These calculated values have been blurred a little, so none is exact

When a vacancy of C next to a vacancy of Si in 3C-SiC in F-43m is calculated with approximate HSE06 hybrid DFT (remark: v_Si can rearrange into a lower defect), the E_bind (neutral defects, positive = bound) is 3.63 eV.